Predictions of a model fitted to DFT for known or invented materials (not calculations):

PbWO4 (P21/c) was studied in ML-DFT (r2SCAN), where its mean longitudinal polar phonon equals 44.3 meV.
hexagonal Ca<sub>5</sub>Al<sub>5</sub>S (P-6m2, hexagonal) was studied in ML-DFT (r2SCAN), where its Young's modulus equals 65 GPa.
Within ML-DFT (r2SCAN), rhombohedral Tl<sub>2</sub>PaTe<sub>3</sub>O<sub>12</sub> (R-3m, rhombohedral) is found to have a mean interband ε2 from 800 to 2500 nm of 0.4.
TlRa2(OH)7 (C2/c) was studied in ML-r2SCAN shifted to the HSE06 gap, where its refractive index at long wavelengths equals 1.74.